Estimates, from a fitted model

Columns: ML-estimated melting point [kelvin]; ML-estimated formation enthalpy [eV/atom]
Sc3Ge: 1900, -0.67
Mn₅B₃: 1800, -0.38
ZnInP3Sn: 1100, -0.32
Al₃Ho₅ (P6₃/mcm): 1400, -0.42
NiPrB₂: 1700, -0.51
Dy₃LaRb₂Cl₁₄: 930, -2.6
MgZr: 1300, -0.04
Gd26In9Ni8: 1200, -0.48
CuSn(TeSe3)2 (R-3): 690, -0.18
Rh₃Cr₂SeS: 1400, -0.48
KSn3 (Pm-3m): 660, -0.24
K₀.₁Cs₀.₉Cl: 880, -2.3
RbNi₂In₉: 760, -0.18
Ru₈Ir₂₆In₉: 1800, -0.09
BaLaCl5: 1100, -2.8
Mo₀.₇₅Ru₀.₂₅ (P6₃/mmc): 2200, 0.02
Sn₀.₉₉₆₆Te₀.₉₉S₀.₀₁: 1100, -0.31
DyH₃: 1400, -0.63
Nb0.06Ti0.94S2: 1500, -1.4
Ga₁₁Ca: 620, -0.18
Cd₂PF₇: 680, -2.5
Sn₃Co₆Zn₂V₃Gd: 1400, -0.26
Yb₃Si₂: 1600, -0.72
GdAlRh4: 2000, -0.66
InH₃: 350, 0.33
SmScS3: 1800, -2.3
SnTe₂: 840, -0.21
Pb₂Pd₃O₂: 1100, -0.71
LuCr4Al8: 1600, -0.25
Tb2P: 2100, -1.2
CaKF₃: 1400, -3.7
Al₃CuP₂Se₂: 1700, -0.77